compound  theory  remark  separation work [J/m²]
film of cubic GeTe (111) on orthorhombic CaSc₂O₄ (100)  ML-r2SCAN+rVV10  this method failed a lab check  0.8
film of monoclinic Bi₂O₃ (010) on BiTaS₄ (010) [Pnna]  ML-r2SCAN+rVV10  this method failed a lab check  0.5
film of CsCl-type HoRh (110) on α-B₆O (0001)  ML-r2SCAN+rVV10  this method failed a lab check  3.7
P63/mmc MoTe2(0001) on R-3m CaCN2(11-20)  ML-r2SCAN+rVV10  this method failed a lab check  0.3
P4/nmm NdOBr(001) on P41212 TeO2(101)  ML-r2SCAN+rVV10  this method failed a lab check  0.2
film of defect chalcopyrite ZnIn₂Te₄ (100) on cubic InP (110), fit 2  ML-r2SCAN+rVV10  this method failed a lab check  0.4
film of cubic PbS (100) on trigonal BaMg₂Bi₂ (101̄1)  ML-r2SCAN+rVV10  this method failed a lab check  0.6
Pm-3n Nb3Sn(111) on P63/mmc WSe2(0001)  ML-r2SCAN+rVV10  this method failed a lab check  1.2
film of cubic LaS (100) on tetragonal VNi₃ (101)  ML-r2SCAN+rVV10  this method failed a lab check  2.6
film of hexagonal Cr₂AlC (0001) on wurtzite-derived Zn₂PN₃ (100)  ML-r2SCAN+rVV10  this method failed a lab check  2.6
film of tetragonal Bi₂O₂Te (103) on cubic SnF₃ (100)  ML-r2SCAN+rVV10  this method failed a lab check  0.5
film of monoclinic Ta₂Se₃ (101̄) on tetragonal CdSiAs₂ (101)  ML-r2SCAN+rVV10  this method failed a lab check  0.4
Pm-3m LaMg(100) on Pnma Sb2S3(101)  ML-r2SCAN+rVV10  this method failed a lab check  3.5
film of cubic RuS₂ (100) on tetragonal CaO₂ (001)  ML-r2SCAN+rVV10  this method failed a lab check  0.7
film of orthorhombic perovskite BaTiO₃ (010) on tetragonal PbClF (001), fit 2  ML-r2SCAN+rVV10  this method failed a lab check  0.7
film of hexagonal NbN (101̄1) on CsCl-type HoRh (110)  ML-r2SCAN+rVV10  this method failed a lab check  3.3